Estimated by a model fitted to DFT

With surrogate DFT-HSE06, we obtain for Re on Zr's site next to interstitial Li in HfZrO4 (space group Pc) (an ordered alloy) a pairing energy (> 0 is attractive) for Re_Zr³⁻ + Liᵢ⁺ -> (Re_Zr-Liᵢ)²⁻ of 1.07 eV.
With ML-predicted DFT-HSE06, we obtain for a complex of Mo at the Ga position and Sn at the Ga position in wurtzite gallium nitride (space group P6₃mc) a pairing energy (> 0 is attractive) for neutral pair from neutral constituents of 0.13 eV.
With surrogate DFT-HSE06, we obtain for a complex of a missing O atom and interstitial F in monoclinic gallium(III) oxide a pairing energy (> 0 is attractive) for v_O⁰ + Fᵢ⁻ -> (v_O-Fᵢ)⁻ of 0.73 eV.
With ML-DFT-HSE06, we obtain for a complex of Cd at the La position and interstitial vanadium in hexagonal lanthana (remark: shallow levels aren't counted) a (2+/+) thermodynamic transition level above the valence band edge of 3.02 eV.
Calculations on a complex of O at the S position and interstitial Na in molybdenite (molybdenum disulphide) (space group P6₃/mmc) with estimated DFT-HSE06 yield a pairing energy (> 0 is attractive) for neutral pair from neutral constituents of 0.1 eV.
Calculations on diffusion of the B_Sc-v_Sc complex in cubic scandia (space group Ia3̄) (bixbyite, triply negative) with surrogate DFT-r2SCAN yield a migration barrier of 2.26 eV.
With surrogate DFT-HSE06, we obtain for a complex of Lu at the Si position and Te at the N position in beta-silicon nitride (remark: shallow levels aren't counted) a (0/2−) thermodynamic transition level below the conduction band edge of 0.67 eV.
With ML-DFT-HSE06, we obtain for a complex of a substitutional Bi impurity and interstitial O in diamond-cubic germanium a pairing energy (> 0 is attractive) for Bi_Ge⁺ + Oᵢ⁰ -> (Bi_Ge-Oᵢ)⁺ of 0.01 eV.
Calculations on diffusion of the P_O-v_O complex in monoclinic hafnia (space group P2₁/c) (monoclinic, singly positive) with ML-predicted DFT-r2SCAN yield a migration barrier of 2.61 eV.
Calculations on a complex of Cl at the Se position and Si at the Se position in 2H-tungsten diselenide with ML-predicted DFT-HSE06 yield a pairing energy (> 0 is attractive) for neutral pair from neutral constituents of 1.34 eV.
Calculations on a complex of Sr at the Ga position and Sr at the Ga position in zinc-blende gallium arsenide with estimated DFT-HSE06 yield a pairing energy (> 0 is attractive) for Sr_Ga⁻ + Sr_Ga⁻ -> (Sr_Ga-Sr_Ga)²⁻ of -0.21 eV.
With ML-estimated DFT-HSE06, we obtain for a complex of Cu at the Zn position and N at the Te position in zinc-blende ZnTe a pairing energy (> 0 is attractive) for Cu_Zn⁰ + N_Te⁻ -> (Cu_Zn-N_Te)⁻ of 0.08 eV.
Calculations on a complex of Ga at the Cu position and Na at the Cu position in cuprite (copper(I) oxide) with ML-DFT-HSE06 yield a pairing energy (> 0 is attractive) for Fermi level at the valence band maximum of 0.13 eV.
With estimated DFT-HSE06, we obtain for a vacancy of O next to interstitial C in wurtzite ZnO (space group P63mc) (remark: shallow levels aren't counted) a (+/0) thermodynamic transition level above the valence band edge of 1.91 eV.
Calculations on a complex of a substitutional B impurity and a substitutional Ga impurity in diamond (carbon) with surrogate DFT-HSE06 (remark: shallow levels aren't counted) yield a (+/0) thermodynamic transition level above the valence band edge of 0.13 eV.
With estimated DFT-HSE06, we obtain for a complex of Na at the Ca position and W at the Ca position in alpha-calcium fluoride (remark: shallow levels aren't counted) a (0/−) thermodynamic transition level above the valence band edge of 7.1 eV.
With estimated DFT-r2SCAN, we obtain for interstitial Zr (Zrᵢ) diffusion in tetragonal tin dioxide (space group P4₂/mnm) (rutile, doubly positive) a migration barrier of 1.62 eV.
Calculations on a complex of Ge at the Al position and Mn at the Al position in w-aluminum nitride with ML-DFT-HSE06 (remark: shallow levels aren't counted) yield a (+/0) thermodynamic transition level below the conduction band edge of 3.85 eV.
Calculations on a complex of Li at the Al position and Zn at the Al position in α-aluminum oxide with ML-predicted DFT-HSE06 (remark: shallow levels aren't counted) yield a (+/0) thermodynamic transition level above the valence band edge of 0.69 eV.
With ML-DFT-HSE06, we obtain for a complex of La at the Sn position and interstitial K in alpha-tin monoxide a pairing energy (> 0 is attractive) for neutral pair from neutral constituents of 0.83 eV.
Calculations on Ca on Zr's site next to interstitial O in monoclinic ZrO2 (space group P21/c) with estimated DFT-HSE06 yield a pairing energy (> 0 is attractive) for neutral pair from neutral constituents of 1.4 eV.
Calculations on a complex of Mn at the B position and a missing N atom in cubic boron nitride (space group F4̄3m) with estimated DFT-HSE06 (remark: shallow levels aren't counted) yield a (2+/+) thermodynamic transition level above the valence band edge of 0.95 eV.
With ML-predicted DFT-HSE06, we obtain for a complex of Ge at the Si position and Lu at the Si position in low quartz (silica) (remark: shallow levels aren't counted) a (+/0) thermodynamic transition level above the valence band edge of 0.78 eV.
Calculations on diffusion of the C_O-v_O complex in trigonal germania (space group P3₁21) (α-quartz, doubly positive) with ML-estimated DFT-r2SCAN yield a migration barrier of 2.62 eV.
Calculations on a complex of a substitutional Ag impurity and interstitial Ni in diamond cubic silicon (space group Fd3̄m) with ML-estimated DFT-HSE06 yield a pairing energy (> 0 is attractive) for Ag_Si⁰ + Niᵢ⁰ -> (Ag_Si-Niᵢ)⁰ of 0.8 eV.
With surrogate DFT-HSE06, we obtain for diffusion of the C_N-v_N complex in orthorhombic disilicon dinitride oxide (space group Cmc2₁) (orthorhombic, net charge 0) a migration barrier of 4.74 eV.
Calculations on interstitial vanadium diffusion in hexagonal silicon carbide (space group P6₃mc) (4H, net charge 0) with ML-estimated DFT-r2SCAN yield a migration barrier of 2.81 eV.
With estimated DFT-HSE06, we obtain for a complex of P at the O position and interstitial Co in rutile titanium dioxide a pairing energy (> 0 is attractive) for P_O⁻ + Coᵢ²⁺ -> (P_O-Coᵢ)⁺ of 0.51 eV.
Calculations on a complex of C at the O position and Cl at the O position in bixbyite yttria with ML-predicted DFT-HSE06 yield a pairing energy (> 0 is attractive) for neutral pair from neutral constituents of 2.52 eV.
With ML-estimated DFT-r2SCAN, we obtain for diffusion of the Be_Ta-v_Ta complex in hexagonal tantalum nitride (space group P6̄m2) (WC-type) a migration barrier of 2.94 eV.
Calculations on a complex of Ga at the Cd position and I at the Te position in zinc-blende cadmium telluride with ML-estimated DFT-HSE06 (remark: shallow levels aren't counted) yield a (2+/0) thermodynamic transition level above the valence band edge of 1.4 eV.
Calculations on a complex of Cl at the O position and a missing O atom in cubic magnesium oxide (space group Fm3̄m) with ML-predicted DFT-HSE06 yield a pairing energy (> 0 is attractive) for Cl_O⁺ + v_O⁰ + e⁻ -> (Cl_O-v_O)⁰ of 0.31 eV.